Tm3InS6 (space group Pnnm), Tm vacancy by ML-HSE06 (remark: further charges may be stable; 4f levels left out) → acceptor level (0/-) above Ev 0.61 eV